CuNi4Al3 in I4/mmm by ML-r2SCAN, quasi-harmonic to first order -> r²SCAN orientation-averaged coefficient of linear thermal expansion at 300 K 11 ×10⁻⁶ K⁻¹